Q: What does ML-r2SCAN give for BaCd(CO<sub>3</sub>)<sub>2</sub> (Cm, no. 8)?
A: The effective hole mass is 2.93 mₑ.